crystal & space group & system & functional & remark & result \\
\hline
trigonal BaMg2Bi2(0001)/orthorhombic Ba2ZnAs2(010) heterostructure, fit 2 & - & - & ML-r²SCAN+rVV10 with HSE06 band edges & - & valence offset (film less substrate) 0.56 eV \\
monolayer α-In2Se3 (tetrahedral In down) on In(101) & - & - & ML-r²SCAN+rVV10 & - & unrelaxed work of separation 0.32 J/m² \\
cubic RuAl(110) grown on tetragonal Pt3Ge(101) & - & - & ML-r²SCAN+rVV10 & this method failed a lab check & work of separation 4.10 J/m² \\
AlCa4Sc(210) surface & F-43m, cubic & - & ML-RPBE & - & adsorption energy of O by RPBE -3.21 eV \\
SnSe(100) (Pnma) grown on fcc Cu(110), fit 4 & - & - & ML-r²SCAN+rVV10 & this method failed a lab check & work of separation 1.44 J/m² \\
Co2HfHo2Ca4N9 & P4/mmm, tetragonal & - & ML-r²SCAN, quasi-harmonic to first order & - & mean linear thermal expansion at 300 K by r2SCAN 9.7 10⁻⁶/K \\
Zn5La4Ca(111) surface & P4/mmm, tetragonal & - & ML-DFT-r2SCAN & - & surface energy 0.92 J/m² \\
Rh2Sb/AlSb(001) & - & - & ML-r²SCAN with HSE06 band edges & this method failed a lab check & electron barrier 1.02 eV \\
CsV2P5O16 & Pc & - & ML-r²SCAN+U & - & hole mass 16.5 m_e \\
IrRhCo & P3m1, trigonal & - & ML-DFT-r2SCAN & - & formation energy 0.04 eV per atom \\
Sr-Ta-Y-O glass (cation ratio Sr:Ta:Y = 66:20:14) & - & - & ML-DFT-r2SCAN & a learned potential made the glass & formation energy -3.08 eV/atom \\
InNaSi3Se2S6 & P-3m1, trigonal & - & ML-r²SCAN+rVV10 & - & predicted band gap 2.15 eV \\
Fm-3m BaO(100) on R-3m RbHoSe2(0001), fit 2 & - & - & ML-r²SCAN+rVV10 with HSE06 band edges & 4f levels left out & valence offset (film less substrate) -1.82 eV \\
MgBe3Si12Ge8As8 & P-4m2 & - & ML-r²SCAN+rVV10, averaged at 300 K & - & mean hole mass 0.33 mₑ \\
CaSr2GeSi & I4mm & - & ML-DFT-r2SCAN & - & bulk modulus 36.4 GPa \\
Zn3Zr on amorphous HfO2 & - & - & ML-DFT-r2SCAN & a learned potential made the glass & unrelaxed work of separation 1.67 J/m² \\
BeLi2CO4 & Cmcm, orthorhombic & - & ML-DFT-r2SCAN & - & mean electron effective mass 1.01 electron masses \\
cubic ZnSe2(100) grown on rhombohedral LaAlO3(10-14) & - & - & ML-r²SCAN+rVV10 & this method failed a lab check & work of separation 0.79 J/m² \\
OsCrRbO6 & P312, trigonal & - & ML-DFT-r2SCAN & - & formation energy -1.62 eV per atom \\
SnRh2K2O6 & I4_122, tetragonal & - & ML-DFT-r2SCAN & - & mean electron effective mass 2.12 electron masses \\
bilayer BaSb2F12 & - & - & ML-r²SCAN+rVV10 & this method failed a lab check & work of separation 0.284 J/m² \\
tetragonal NbPd3(001)/cubic Th3P4(100) & - & - & ML-r²SCAN+rVV10 with HSE06 band edges & this method failed a lab check & electron barrier -0.14 eV \\
Pd2DySi2(103) surface & I4/mmm, tetragonal & - & ML-RPBE & - & adsorption energy of CO by RPBE -0.74 eV \\
AsNbCr2O6 & R3, rhombohedral & - & ML-r²SCAN+U and HSE06 & - & electronic permittivity 5.84 \\
Bi2Ag3PSe3S3(1-31) surface & P1, triclinic & - & ML-r²SCAN+rVV10 & - & ionization potential 5.28 eV \\
BeAg2SiSe2S2 & C2, monoclinic & - & ML-DFT-r2SCAN & - & electronic permittivity by r2SCAN 6.33 \\
AgPt3Ba6(101) surface & P2_1/m, monoclinic & - & ML-RPBE & - & adsorption energy of OH by RPBE -1.81 eV \\
Hg3NaK4F12 & Im-3m, cubic & - & ML-r²SCAN+rVV10 & - & predicted band gap 0.00 eV \\
Tl(0001) on NaCl(001) (rock salt structure) & - & - & ML-r²SCAN+rVV10 & this method failed a lab check & work of separation 0.26 J/m² \\
Si-Ga-O glass (cation ratio Si:Ga = 73:27) & - & - & ML-r²SCAN+rVV10 & a learned potential made the glass & density 2.73 g/cm³ \\
BaCa(CO3)2 & C2/c & at 300 K & ML-DFT-r2SCAN & - & isotopically pure lattice thermal conductivity 1.40 W/(m K) \\
CaAg2HfO4 & Pbcm & - & ML-DFT-r2SCAN & - & mean electron effective mass 0.64 electron masses \\